At the ML-r2SCAN+rVV10 level, Fe(110)/Si<sub>3</sub>N<sub>4</sub>(0001) (β-silicon nitride structure) (remark: this method failed a lab check) shows a work of separation W<sub>sep</sub> of 2.85 J m⁻².

According to ML-r2SCAN, a-ZrO<sub>2</sub> covered by crystalline AgNi (remark: a learned potential made the glass; this method failed a lab check) has an effective work function of the metal on the dielectric of 4.29 eV.

At the ML-r2SCAN level, AlSi3C3N (P3m1) shows a high-frequency dielectric constant ε<sub>∞</sub> of 6.04.

According to ML-r2SCAN, a-SiO<sub>2</sub> covered by Cr<sub>3</sub>Ta (remark: a learned potential made the glass) has a W<sub>sep</sub> (unrelaxed) of 2.07 J m⁻².